Surrogate-model predictions for possibly hypothetical materials:

Compound & Space group & System & Method & VBM depth below vacuum [eV] \\
\hline
ordered TlIn$_{0.5}$Ga$_{0.5}$Te$_{2}$ & P4/nbm & (110)-oriented surface, from the bulk band edges & ML-HSE06 & 4.45 \\